ML estimates for possibly hypothetical materials (not first-principles results):

At the ML-RPBE level, a (310) slab of In₇MoRu₆Pt₂ intermetallic (Cm) shows a RPBE-calculated adsorption energy E_ads for CO of -1.90 eV.
According to ML-DFT-r2SCAN, a (101̄4) slab of nickel niobium tungsten oxide (Ni₄Nb₂WO₁₂) (R3̄) has an ionisation energy of 6.53 eV.
At the ML-DFT-r2SCAN level, Sc4Ru3Ag (C2) shows a plasma frequency of 4.02 eV.
According to ML-r²SCAN+rVV10 with HSE06 band edges, a film of W (110) on ZnGa₂O₄ (001) has a ΦBn of 0.63 eV.
At the ML-DFT-r2SCAN level, a (001) slab of Sr₅AgGa₂ intermetallic (I4/mcm) shows a surface energy γ of 0.49 J/m².
At the ML-DFT-r2SCAN level, TiTaCN (P4/mmm) shows a ΔHf of -1.25 eV atom⁻¹.
According to ML-DFT-r2SCAN, Ga₃Y deposited on SiO₂ (remark: a learned potential made the glass) has a W_sep (unrelaxed) of 0.95 J/m².
According to ML-r²SCAN with HSE06 band edges, NiBi2 on ZnS(001) (remark: this method failed a lab check) has a ΦBn of 1.54 eV.
At the ML-r²SCAN+D3 level, a-Ge₁₂Sb₃₀Se₅₈ (remark: a learned potential made the glass) shows a predicted Eg excluding tail states of 1.54 eV.
At the ML-DFT-r2SCAN level, amorphous Mg68Al19Si13 oxide (remark: a learned potential made the glass) shows a predicted Eg (with band tails) of 3.71 eV.
According to ML-r²SCAN with HSE06's shift, a-Al₀.₃₉Ta₀.₃₈B₀.₂₃O₁.₈₈ (remark: a learned potential made the glass; this method failed a lab check) has a predicted Tauc-plot optical bandgap of 4.96 eV.
At the ML model of a dielectric-dependent hybrid + spin-orbit coupling level, a Na₀.₅K₀.₅SbO₃/SrTiO₃ heterostructure on a (001) NdScO₃ substrate (remark: this method failed a lab check) shows a band offset VBM(K₀.₅Na₀.₅SbO₃) − VBM(SrTiO₃) of -0.77 eV.